Compound; Space group; Case; Functional; Result
CsSnSb; P63mc; -; ML-DFT-HSE06; high-frequency dielectric constant ε∞ 9.7
Mo2C (dimolybdenum carbide); P63/mmc; (10-10) surface plane; ML-r2SCAN+rVV10; E_surf 3.38 J/m^2
CdGa4O7; R3; -; ML-DFT-r2SCAN; ΔHf -1.90 eV atom⁻¹
Sr4Ga2O7; P21/c; -; ML-DFT-HSE06; static dielectric constant 15.4